Estimated by a model fitted to DFT

diamond cubic Si, Ga-on-Si substitution next to Re occupying one Si site | ML-predicted HSE06 (remark: shallow levels aren't counted) | transition level above valence band (+1/0) 0.94 eV
alpha-Al2O3 [R-3c], 1NN complex of substitutional Ta on the Al site with interstitial Be | estimated HSE06 | pair binding energy at total charge +1 1.71 eV